Machine-learning estimates, not calculations

Task: estimate the ML-r2SCAN+rVV10 result for hexagonal VP (10-10)/tetragonal Sr3Ti2O7 (001) (remark: this method failed a lab check: work of separation).
Answer: work per unit area to separate the interface into two free surfaces 0.45 J m⁻²

Task: estimate the ML-r2SCAN+rVV10 result for α-Li2O (111)/rhombohedral ScCl3 (0001).
Answer: work per unit area to separate the interface into two free surfaces 0.26 J m⁻²

Q: What does ML-r2SCAN+rVV10 give for cubic Ar (111)/rhombohedral YOF (0001)?
A: The work per unit area to separate the interface into two free surfaces is 0.14 J m⁻².

Q: What does ML-r2SCAN+rVV10 give for Pbca ZnSb(100) on Pnma Sn2S3(101)?
A: The work per unit area to separate the interface into two free surfaces is 0.21 J m⁻².